Estimates for ideal, clean interfaces

[ML-estimated r2SCAN+rVV10] P-6m2 WC(10-11) on Pmmn RuB2(110): work of separation (WoS) = 4.9 J/m2
[ML-estimated r2SCAN+rVV10] P-62m TaN(11-20) on Fd-3m PrMg2(110): work of separation (WoS) = 2.8 J/m2
[ML-estimated r2SCAN+rVV10] cubic CdSe (111)A/WS2 (0001) interface: work of separation (WoS) = 0.3 J/m2
[ML-estimated r2SCAN+rVV10] Cmcm NbB(001) on Fddd TiSi2(010): work of separation (WoS) = 4 J/m2